Rough figures, taken from calculations and perturbed at random

InGaZnO4, W atom at an interstitial site [+6], ordered crystalline by approximate r2SCAN (remark: In r2SCAN a form with the displaced host atom further from the guest, or the host further rearranged, lies up to 2.0 eV below the lowest compact form) → energy barrier for diffusion (excluding formation) (along [0 1 0]) 1.07 eV
SiO2 (space group P3221), He in interstitial configuration with charge 0, α-quartz by approximate HSE06 → kinetic barrier to long-range diffusion (along [0 0 1]) 0.55 eV